K4Be2SnSi6O18·2H2O (C2/c, monoclinic), (11-1) facet, from the bulk band edges by ML-r2SCAN → ionization potential 6.6 eV
Sr2In2O5 (C2/m), Cl on O's site by ML-r2SCAN with HSE06 band edges (remark: further charges may be stable) → transition level above valence band (0/-1) 3.2 eV
Pb12O17 (P1) by ML-r2SCAN+U (remark: without LO-TO splitting) → highest zone-center phonon frequency 593 cm⁻¹
BaK2O10P2W (C2, monoclinic) by ML-HSE06 → predicted band gap 4.9 eV
crystalline Nb3Ti gate on Al2O3, with 4.5 interfacial O atoms per nm² by ML-r2SCAN (remark: a learned potential made the glass; this method failed a lab check) → effective work function 4.0 eV
Bi2O10P2Sr (P2_1/c, monoclinic) by ML-r2SCAN+U and HSE06 → static dielectric constant 16
amorphous SiO2/HfO2 with an oxide layer of 50% Ge and 50% Zr by ML-r2SCAN (remark: a learned potential made the glass; this method failed a lab check; the HfO2 is largely crystalline) → threshold shift -0.08 V
NaSrBO3 (sodium strontium orthoborate) (C2/m, monoclinic) by ML-r2SCAN → hole mass 4 m_e
TaTe2/diamond(110) stack by ML-r2SCAN with HSE06 band edges (remark: this method failed a lab check) → electron barrier 3.8 eV
Y2CuCo3Si4 (yttrium copper cobalt silicide) (P-4m2, tetragonal) by ML-r2SCAN → shear modulus 81 GPa
Li2PtO2 (lithium platinum oxide) (C2/m, monoclinic), (20-1) facet by ML-r2SCAN → ionization potential 3.3 eV
Co4V2O9 (cobalt vanadium oxide) (P-3c1, trigonal) by ML-r2SCAN (remark: without LO-TO splitting) → highest zone-center phonon frequency 730 cm⁻¹
SrIrO4 (Pbcm), neutral Ir vacancy, Ir-rich by ML-r2SCAN+U → formation energy 5.8 eV
ludwigite-type BInMg2O5 by ML-r2SCAN+rVV10 → hole mass 4 m_e
amorphous Al2O3-SiO2-HfO2 (molar ratio 38.9:31.9:29.2) by ML-r2SCAN (remark: a learned potential made the glass) → static dielectric constant 9
amorphous Ge60Fe40 oxide by ML-r2SCAN+rVV10 (remark: a learned potential made the glass) → density 4.2 g/cm³
ScY on amorphous ZrO2 by ML-r2SCAN (remark: a learned potential made the glass; this method failed a lab check) → effective work function 3.6 eV
intermetallic MgHfFe2 (Fm-3m, cubic) by ML-r2SCAN → shear modulus 44 GPa
Hg5CdZn2S8 (mercury cadmium zinc sulfide) (P-42m, tetragonal) by ML-r2SCAN+rVV10 (remark: without LO-TO splitting) → highest zone-center phonon frequency 311 cm⁻¹
EuFe2IrO8 (C2, monoclinic) by ML-r2SCAN+U → plasma frequency 0.7 eV
Mn2MoO3(SeO3)3 (P-1) by ML-r2SCAN (remark: without LO-TO splitting) → highest zone-center phonon frequency 941 cm⁻¹
YAgW2O8 (Fdd2) by ML-r2SCANh → electronic permittivity 4.2
cubic Pt(100)/orthorhombic Sn2S3(001) interface by ML-r2SCAN+rVV10 with HSE06 band edges (remark: this method failed a lab check) → electron barrier 0.6 eV
C12H11N3OS (P-1, triclinic), temperature: 300 by ML-r2SCAN → mean lattice thermal conductivity with one isotope of each element at 300 K by the Boltzmann equation in r2SCAN 1.6 W/(m K)